# Neural-network predictions for materials that may not exist (not calculations)

We ran ML-DFT-r2SCAN on La2RhPtGa (No. 129) and found that its lowest plasmon is 11.9 eV.
When Fe2Ag3Ga4Sn (No. 115) is calculated with ML-DFT-r2SCAN, the lowest plasmon is 13.3 eV.
When ErMg3AlPt4Au2 (No. 187) is calculated with ML-DFT-r2SCAN, the lowest plasmon is 12.7 eV.
We ran ML-r²SCAN+rVV10 on BiCo2Te2 (No. 194) and found that its lowest plasmon is 17.9 eV.